Estimates, from a fitted model

# ML-estimated band gap [eV]
NaCe6PtS12 1.59
Na5InTe3.4Se0.6 2.13
BaCuSbTe3 0.83
NaCoPS4 2.24
SbNO 2.59
Ba6ZrSi4Hg2S18 2.80
K8TlSn2I13 2.64
Eu2OBr2 2.13
Lu0.9Eu0.1PO4 8.04
Sr2HfO4 5.51
Fe2Bi2Ag2S3Cl8 1.66
CdGeH2O4 (R-3) 4.35
HfCu3Se4 (P-43m) 1.99
K2CuS2 (Ibam) 1.83
RbZr1.04W0.96O6 3.58
In0.1Ga0.9CuSe0.12S1.88 2.25